Calculated results with some random noise added

rutile SnO2 in P42/mnm, Ga on Sn's site next to Ga on Sn's site
functional: approximate HSE06 hybrid DFT
(0/1-) CTL above the VBM: 0.45 eV

4H-SiC, B_C–Be_Si center
functional: approximate HSE06 hybrid DFT
remark: B_C–Be_Si can rearrange into a lower defect
pairing energy ((B_C–Be_Si)′′ formed from B_C′ + Be_Si′, positive = bound): 0.49 eV

orthorhombic NiSi in No. 62, vacancy-mediated arsenic diffusion on the silicon sublattice
functional: approximate r2SCAN meta-GGA
migration energy along [0 1 0]: 1.51 eV

monoclinic HfO2 in P21/c, Zr on Hf's site next to a vacancy of O
functional: approximate HSE06 hybrid DFT
(1-/2-) CTL above the VBM: 5.3 eV